# Values estimated by a neural network for known or invented materials

With ML-r2SCAN + SOC, we obtain for GaBH₄₆S₂₆N₄ (P2₁, #4) a conduction-electron spin splitting of 0.0 meV.